# A fitted model's guesses for known or invented materials (not calculations)

Formula; Symmetry; System; Theory; Heat-capacity-weighted mean anharmonic linewidth relative to frequency (%)
orthorhombic Ca₁₀(PO₄)₆Se; Amm2; at 300 K; ML-r2SCAN meta-GGA; 5.0
orthorhombic Fr₂Mn₃Te₄; Ibam; at 300 K; ML-r²SCAN+rVV10; 1.8
tetragonal RbRu₂F₆; P4₂nm; at 300 K; ML-r²SCAN+U; 4.4
orthorhombic ordered Sr₀.₇₅Ca₀.₂₅S; Ibam; at 300 K; ML-r²SCAN+rVV10; 1.2